Estimated by a model fitted to DFT

Within ML-estimated hybrid DFT (HSE06), Te on Si's site next to interstitial H in 4H-SiC (P63mc) is found to have a binding energy (Te_Si^•• + H_i^• → (Te_Si–H_i)^•••, positive = bound) of -0.81 eV. A vacancy of Ga next to interstitial Na in wurtzite GaN (P63mc) was studied in surrogate hybrid DFT (HSE06) (remark: shallow levels aren't counted), where its acceptor level (0/-) above Ev equals 1.07 eV.